Dy2S5Zr (001) (Pnma), from the bulk band edges by ML-r²SCAN (remark: 4f levels left out) => electron affinity 4.8 eV
Mg2Sc2CuAgSi2 (P-4m2) by ML-r²SCAN => states at Fermi level with spin-orbit coupling 0.33 per eV per atom
YMoO3 (Pnma) by ML-r²SCAN+U => log moment slope with log volume 0.2
CuGeLaSn (F-43m) by ML-r²SCAN => mean interband ε2 from 800 to 2500 nm 43